Estimates, from a fitted model

For each compound: ML-estimated band-gap energy [eV]; ML-estimated incompressibility [GPa]
AgHgGdS3 (space group Cc): 2.11 56
Sr2Al0.1Ga0.9NbS6: 1.89 54
Ni3Nb2S7.52O0.48: 0.75 44.8
Rb2Nb4S4O19: 3.52 33.7
Zn0.2Cd0.8In2S4 (space group Fd-3m): 2.32 78
BaGe2SeS8: 2.62 23.9
Y3Nb2GeI3O9: 2.46 64
Bi1.88Er0.12O3: 3.04 64
K2Mg5As4: 1.59 35.5
CaTe0.05Se0.95: 3.97 52
Zn3.66Cu2.34S5Cl2: 2.14 57
Li2Nd2GeO6: 5.30 113
Ga2GeSrSe6: 2.31 38.7
BiI0.29Br0.71: 0.18 19.6
Sr3BAsO3: 2.67 55
Al0.29In0.71CuSe2: 1.33 60
K2SrSnS4: 3.19 24.1
LiNb3(STe3)4: 0.53 36.0
PbCr2S4: 0.94 70
Ho3CuAsS7: 2.13 72
In0.5Y0.5CrO3: 2.49 201
Sb1.95Cu0.05S3: 1.59 27.0
KSbTe2: 0.50 24.1
Cs2TeI2F4: 2.24 13.6